Estimates for ideal, clean interfaces

Na₂Se(110) on top of Si₃Ge(112) [diamond structure (110)] | ML-predicted r2SCAN+rVV10 | work per unit area to separate the interface into two free surfaces: 0.82 J/m^2
Pnma PdGe(011) on I4/mmm Gd2BiO2(001) | ML-predicted r2SCAN+rVV10 | work per unit area to separate the interface into two free surfaces: 2.25 J/m^2
BeS(110) on top of KI(110) | ML-predicted r2SCAN+rVV10 | work per unit area to separate the interface into two free surfaces: 0.43 J/m^2
P-421c Pd4Se(110) on R-3c Zr3O(10-11) | ML-predicted r2SCAN+rVV10 | work per unit area to separate the interface into two free surfaces: 4.66 J/m^2
Nb₃Sn(110) on top of CaTiO₃(100) | ML-predicted r2SCAN+rVV10 (remark: this method failed a lab check: work of separation) | work per unit area to separate the interface into two free surfaces: 2.58 J/m^2
Pm-3m TmMg(100) on P63/mmc Pm(0001) | ML-predicted r2SCAN+rVV10 | work per unit area to separate the interface into two free surfaces: 2.04 J/m^2
V(110)/B-terminated ReB₂(0001) (rhenium diboride structure) | ML-predicted r2SCAN+rVV10 (remark: this method has passed no lab check, and failed one on pairs that react) | reversible work per unit area to separate the interface into two free surfaces: 5.39 J/m^2
P-6m2 ZrTe(10-11) on Pm-3m CsPbBr3(110) | ML-predicted r2SCAN+rVV10 (remark: this method failed a lab check: work of separation) | work per unit area to separate the interface into two free surfaces: 1.28 J/m^2
Cmcm ScGe(001) on I4/mmm TiGa3(001) | ML-predicted r2SCAN+rVV10 | work per unit area to separate the interface into two free surfaces: 2.25 J/m^2
Cmcm Nb2B3(010) on Fm-3m NiSi2(110) | ML-predicted r2SCAN+rVV10 | work per unit area to separate the interface into two free surfaces: 3.71 J/m^2
LuMg(111) on top of MoSe₂(0001) | ML-predicted r2SCAN+rVV10 (remark: this method failed a lab check: work of separation) | work per unit area to separate the interface into two free surfaces: 1.27 J/m^2
Fm-3m Au(110) on Fm-3m TiN(100) | ML-predicted r2SCAN+rVV10 | work per unit area to separate the interface into two free surfaces: 1.55 J/m^2
Hf(0001)/MoO₂(100) (tugarinovite structure) | ML-predicted r2SCAN+rVV10 (remark: this method has passed no lab check, and failed one on pairs that react) | reversible work per unit area to separate the interface into two free surfaces: 3.8 J/m^2
LiZn(100) on top of FePt(001) | ML-predicted r2SCAN+rVV10 | work per unit area to separate the interface into two free surfaces: 3.26 J/m^2
Ti₂InN(0001) on top of orthorhombic BiVO₄(010) | ML-predicted r2SCAN+rVV10 (remark: this method failed a lab check: work of separation) | work per unit area to separate the interface into two free surfaces: 3.91 J/m^2
Al(001) on CaO(110) (rock salt structure) | ML-predicted r2SCAN+rVV10 (remark: this method failed a lab check: a work of adhesion's change between two substrates) | reversible work per unit area to separate the interface into two free surfaces: 1.82 J/m^2
Co₂FeAl(100) on top of GaP(110) | ML-predicted r2SCAN+rVV10 (remark: this method failed a lab check: work of separation) | work per unit area to separate the interface into two free surfaces: 3.13 J/m^2
NiAl(110) on top of AlInAs₂(100) [zincblende (110)] | ML-predicted r2SCAN+rVV10 (remark: this method failed a lab check: work of separation) | work per unit area to separate the interface into two free surfaces: 1.69 J/m^2
LaSe(100) on top of YN(100) | ML-predicted r2SCAN+rVV10 (remark: this method failed a lab check: work of separation) | work per unit area to separate the interface into two free surfaces: 0.83 J/m^2
RuAs₂(010) on top of KDyS₂(0001) | ML-predicted r2SCAN+rVV10 | work per unit area to separate the interface into two free surfaces: 0.24 J/m^2
NbP(103) on top of TaO₂(110) | ML-predicted r2SCAN+rVV10 | work per unit area to separate the interface into two free surfaces: 1.29 J/m^2
BAs(110) on top of tetragonal BaTiO₃(210) | ML-predicted r2SCAN+rVV10 | work per unit area to separate the interface into two free surfaces: 0.94 J/m^2
Zr₃AlN(001) on top of Ta₂C(101̄0) | ML-predicted r2SCAN+rVV10 | work per unit area to separate the interface into two free surfaces: 4.62 J/m^2
Pm-3m LaMg(110) on Fm-3m KH(110) | ML-predicted r2SCAN+rVV10 (remark: this method failed a lab check: work of separation) | work per unit area to separate the interface into two free surfaces: 0.88 J/m^2